{"compound": "LiYP₄O₁₂", "space_group": "C2/c", "method": "ML-r²SCAN", "average LO phonon energy [meV]": 72.8}
{"compound": "Te₅P₆N₄", "space_group": "P1", "method": "ML-r²SCAN", "average LO phonon energy [meV]": 40.9}